Properties predicted by machine learning (not first-principles results).

K4CdCl6 [P4_122, No. 91] by ML-r2SCAN+rVV10 shifted to the HSE06 gap => refractive index perpendicular to the c axis at 589 nm 1.65
Rb3Ag3P2 [R-3m, No. 166] by ML-r2SCAN shifted to the HSE06 gap => refractive index perpendicular to the c axis at 589 nm 3.26
SrMnHfO6 [P312] by ML-r2SCAN+U shifted to the HSE06 gap => refractive index perpendicular to the c axis at 589 nm 2.48
Nb2Ni2InSb [I-42d] by ML-r2SCAN shifted to the HSE06 gap => refractive index perpendicular to the c axis at 589 nm 4.85
NaLiMnSe2 [I-4m2, No. 119] by ML-r2SCAN shifted to the HSE06 gap => refractive index perpendicular to the c axis at 589 nm 2.34
Sr3Sc2O5I2 [I4/mmm, No. 139] by ML-r2SCAN+rVV10 shifted to the HSE06 gap => refractive index perpendicular to the c axis at 589 nm 2.04
KNaMnSe2 [I-4m2, No. 119] by ML-r2SCAN shifted to the HSE06 gap => refractive index perpendicular to the c axis at 589 nm 2.25
BaOsSeO6 [P312, No. 149] by ML-r2SCAN shifted to the HSE06 gap => refractive index perpendicular to the c axis at 589 nm 2.40
Cs2RaS2 [R-3m] by ML-r2SCAN+rVV10 shifted to the HSE06 gap => refractive index perpendicular to the c axis at 589 nm 2.06
NaKZrBr6 [P-31c, No. 163] by ML-r2SCAN+rVV10 shifted to the HSE06 gap => refractive index perpendicular to the c axis at 589 nm 1.90
MgSnSe2 [P4/nmm, No. 129] by ML-r2SCAN+rVV10 shifted to the HSE06 gap => refractive index perpendicular to the c axis at 589 nm 4.04
Na3BiV2O8 [P-3m1] by ML-r2SCAN shifted to the HSE06 gap => refractive index perpendicular to the c axis at 589 nm 2.04
LuCo3(BO3)4 [R32, No. 155] by ML-r2SCAN shifted to the HSE06 gap => refractive index perpendicular to the c axis at 589 nm 2.16
SrCo3V2O8(OH)2 [R-3m, No. 166] by ML-r2SCAN+U shifted to the HSE06 gap => refractive index perpendicular to the c axis at 589 nm 2.07
CsCdSbCl6 [P312, No. 149] by ML-r2SCAN+rVV10 shifted to the HSE06 gap => refractive index perpendicular to the c axis at 589 nm 1.90
(CH4)2VO(P2O7) [P4bm, No. 100] by ML-r2SCAN+U+rVV10 shifted to the HSE06 gap => refractive index perpendicular to the c axis at 589 nm 1.63
Li2GdCrF8 [I-4] by ML-r2SCAN shifted to the HSE06 gap => refractive index perpendicular to the c axis at 589 nm 1.50
CsLaSnBr6 [P-31c, No. 163] by ML-r2SCAN shifted to the HSE06 gap + spin-orbit coupling => refractive index perpendicular to the c axis at 589 nm 1.90
Na3Zn3AsP2 [P-62m, No. 189] by ML-r2SCAN+rVV10 shifted to the HSE06 gap => refractive index perpendicular to the c axis at 589 nm 3.52
Li4Ta3NbO12 [P-42_1m, No. 113] by ML-r2SCAN+rVV10 shifted to the HSE06 gap => refractive index perpendicular to the c axis at 589 nm 2.14
PbLa2Cl2 [P-3m1] by ML-r2SCAN shifted to the HSE06 gap + spin-orbit coupling => refractive index perpendicular to the c axis at 589 nm 2.44
Sr2EuB6O12 [R-3, No. 148] by ML-r2SCAN shifted to the HSE06 gap => refractive index perpendicular to the c axis at 589 nm 1.68
K2RbCa3F12 [R-3, No. 148] by ML-r2SCAN+U shifted to the HSE06 gap => refractive index perpendicular to the c axis at 589 nm 1.56
Rb2PbSrCl6 [R-3, No. 148] by ML-r2SCAN+rVV10 shifted to the HSE06 gap => refractive index perpendicular to the c axis at 589 nm 1.74